Values estimated by a neural network for known or invented materials.

ML-r2SCAN gives Al2CaSb2O7 (space group R32) a constant-volume specific heat capacity at 298 K of 0.49 J/(g K).